K6CaO4 (P63mc) was studied in ML-r2SCAN, where its total (electronic + ionic) dielectric constant equals 8.5.